## orthorhombic IrNi<sub>3</sub>Pd<sub>14</sub>Ti<sub>10</sub> (#71)
ML-HSE results
predicted energy band gap: 0.00 eV